Predictions of a model fitted to DFT for known or invented materials.

Calculations on amorphous LuScO3 on 4H-SiC with ML-r2SCAN with hybrid band edges (remark: a learned potential made the glass; this method failed a lab check) yield a conduction band offset (LuScO3 relative to 4H-SiC) of 0.4 eV.
With ML-r2SCAN+U, we obtain for Mn2SnSiO6(101) surface [#62] a surface energy σ of 1.0 J m-2.
With ML-r2SCAN+rVV10, we obtain for MgTl2Se2S2 [R-3m] (remark: without LO-TO splitting) a highest-frequency Γ mode without LO–TO splitting of 337 cm-1.
Calculations on Co6Ge6Ir2Ru3Pt6 [#6] with ML-r2SCAN yield an estimated E_gap of 0.0 eV.
With ML-r2SCAN with hybrid band edges, we obtain for Dy0.5Sr0.5O0.91N0.23/4H-SiC (remark: a learned potential made the glass; this method failed a lab check; 4f levels left out) a conduction band offset (Dy0.5Sr0.5O0.91N0.23 relative to 4H-SiC) of -0.5 eV.
With ML-r2SCAN, we obtain for a neutral O vacancy in Ag3SbO4 [P-43n] (O-rich) a ΔEf of 1.5 eV.
Calculations on intermetallic HfZrNbAl [#38] with ML-r2SCAN, quasi-harmonic to first order yield an αV/3 at room temperature (r2SCAN) of 8 ppm/°C.
Calculations on intermetallic Hf3Ni2RhGa3 [#146] with ML-HSE06 yield an estimated E_gap of 0.0 eV.
With ML-r2SCAN with HSE06 band edges, we obtain for Al on Sr's site in Sr2SnO4 [Aem2] (remark: further charges may be stable) a donor level (+/0) above Ev of 4.0 eV.
Calculations on Be2Ga2O5/GaAs with ML-r2SCAN with hybrid band edges (remark: a learned potential made the glass; this method failed a lab check) yield a conduction band offset (Be2Ga2O5 relative to GaAs) of 1.0 eV.
Calculations on amorphous Al68Ti32 oxide with ML-r2SCAN with HSE06's shift (remark: a learned potential made the glass; this method failed a lab check) yield an estimated optical gap E_opt from Tauc extrapolation of 4.3 eV.
Calculations on barium gallate [#5] with ML-r2SCAN yield a hole effective mass of 6 m_e.